Estimated by a model fitted to DFT

With ML-predicted r2SCAN+rVV10, we obtain for Fm-3m PtIn2(111) on P63mc ZnS(0001)A (remark: this method failed a lab check: work of separation) an ideal work of separation of 0.9 J m⁻².
With ML-predicted r2SCAN+rVV10, we obtain for the hexagonal TiB2 (10-11)/cubic GaSb (110) interface (remark: this method failed a lab check: work of separation) an ideal work of separation of 1.57 J m⁻².
Calculations on the hexagonal CaIn2P2 (0001)/cubic BaTe (100) interface with ML-predicted r2SCAN+rVV10 yield an ideal work of separation of 0.77 J m⁻².
With ML-predicted r2SCAN+rVV10, we obtain for the α-MoGe2 (001)/hcp Os (0001) interface an ideal work of separation of 4.22 J m⁻².
Calculations on P-4m2 CdZnTe2(001) [zincblende (100)] on I-42d CuPN2(101) with ML-predicted r2SCAN+rVV10 yield an ideal work of separation of 1.29 J m⁻².
With ML-predicted r2SCAN+rVV10, we obtain for P-3m1 MgAl2C2(0001) on R-3m RbTmO2(0001) an ideal work of separation of 0.23 J m⁻².
Calculations on the hexagonal Li3As (10-11)/trigonal B2O3 (01-11) interface with ML-predicted r2SCAN+rVV10 yield an ideal work of separation of 0.99 J m⁻².
Calculations on the trigonal IrGe4 (10-10)/hexagonal Ti (10-10) interface with ML-predicted r2SCAN+rVV10 yield an ideal work of separation of 3.92 J m⁻².